A fitted model's guesses for known or invented materials

Mg4Pd5Ti6 (R3m)
functional: ML-r²SCAN
elastic shear modulus: 44 GPa

Ni5NbGe (C2/m, #12)
functional: ML-r²SCAN
elastic shear modulus: 77 GPa

Cr2MnN3 (P6_322, #182)
functional: ML-PBEsol
elastic shear modulus: 208 GPa

Fe3MnY4O12 (P2_1/c, #14)
functional: ML-r²SCAN
elastic shear modulus: 80 GPa